AlIr2Ca2Sb3 [#8] / ML-r2SCAN / intensity reflection coefficient at 550 nm: 41.6 %
Ga3Y7 [#12] / ML-r2SCAN / transverse elastic wave velocity vt: 2.32 km/s
ScTe [#225] / ML-r2SCAN / solar-weighted absorptance of an optically thick sample: 50.7 %
CaLa3S4 [Pm-3m] / ML-r2SCAN+rVV10 / unscreened intraband plasma energy: 4.82 eV
NiSb2Ti3P6O24 [#1] / ML-r2SCAN+U / predicted dE_g^dir/d ln V: 0.00 eV
CaSi2O5 [#15], 300 K / ML-r2SCAN / percentage contribution of four-phonon processes to the scattering of heat-carrying phonons: 5.14
RhZr2Sb [#11] / ML-r2SCAN / ρ·λ: 17.8 ×10⁻¹⁶ Ω m²
Ga2Rh3Au [#123] / ML-r2SCAN / 44 component of the elastic stiffness tensor in Voigt notation: 85.4 GPa
GaCrCo2 [#123] / ML-r2SCAN / imaginary part of the interband dielectric function at 2 eV: 23.6
MoKRb2F6 [#225] / ML-r2SCAN+U / Weiss temperature: -5 K
AlCu4Ta3 [#123] / ML-r2SCAN / cohesive energy Ec including the spin-orbit interaction: 5.25 eV per atom
ZrAs2Al2 [#127] / ML-r2SCAN / net spin moment: 0.000 Bohr magnetons per atom
FeNaO3 [#12], hydrogen interstitial, in the growth environment that most promotes this defect / ML-r2SCAN with HSE06 band edges (remark: further charges may be stable) / defect formation energy at the valence band maximum (q = 0): 0.70 eV
Ba2In4Cu2NiGe2Pd8 [#215] / ML-r2SCAN / VLT (10 nm film): 35.3 %
Al2Zn3La [#65] / ML-r2SCAN / intensity reflection coefficient at 633 nm: 64.8 %
Ta2YMgN4 [#10] / ML-r2SCAN / intensity reflection coefficient at 633 nm: 62.6 %